Throughout this document, values are a machine-learned model's estimates of what the named functional would produce, not calculations or measurements. Some random noise has been added.

For an extra W atom between lattice sites placed at the ScRh3 (relaxed from COD 2310176)-on-Si(001) interface (remark: an idealized interface), the segregation energy (final minus initial energy as the dopant leaves the semiconductor interior for the best interface site) at the surrogate r2SCAN level of theory is -3.1 eV.
Applied to an interstitial Ru atom held at a monovacancy with four Sn substituted in its first shell in silicon (remark: all defects neutral), surrogate HSE06 gives the incremental interstitial binding energy as 1.7 eV.
The surrogate HSE06 result for the total neutral-cluster binding energy of a vacancy whose nearest neighbours include two C and two P in silicon is about 4.5 eV.
Next is Zn on a host lattice site sitting between the amorphous Ga0.7La0.3O1.5 film and the Si(001) surface (remark: an idealized interface; a learned potential made the glass), where surrogate r2SCAN puts the dopant segregation energy (best interface site relative to the semiconductor interior, negative if the interface is preferred) at -0.2 eV.
Our surrogate HSE06 estimate of the neutral-pair binding energy (positive when the pair is more stable than its separate neutral parts) for the nearest-neighbour pair of a single Nb atom replacing B and an empty As lattice site in zinc-blende BAs is 4.01 eV.
For the vacancy-dopant cluster Sn2V in germanium after capturing an interstitial Ni atom (remark: all defects neutral), the incremental interstitial binding energy expected from surrogate HSE06 is about 2.6 eV.
The surrogate HSE06 result for the defect-defect binding energy of the 1NN complex of one As atom in place of a host O atom with interstitial Fe in polar orthorhombic HfO2 (remark: all defects neutral) is 3.62 eV.
If you need the incremental interstitial binding energy for the N3V cluster in silicon after capturing the O interstitial (remark: all defects neutral), surrogate HSE06 gives 0.9 eV.
The surrogate r2SCAN+rVV10 number for the work of separation after relaxation of an interface holding 3.0 atoms of B per square nanometre between RuAl(110) and rhombohedral oxyfluoride-type YOF(0001) (remark: this method failed a lab check: a work of adhesion's change between two substrates) is 0.4 J/m2.
[surrogate HSE06] The pairing energy (isolated neutral defects minus neutral pair, positive if bound) for the Te_O substitutional defect and Cr at an interstitial site in adjacent positions in the Ga2O3 lattice is -1.0 eV.
The surrogate HSE06 number for the defect-pair binding energy of the 1NN complex of substitutional Ni on the Y site with one Ru atom in an interstitial position in Y2O3 (Ia-3) (remark: all defects neutral) is 2.1 eV.
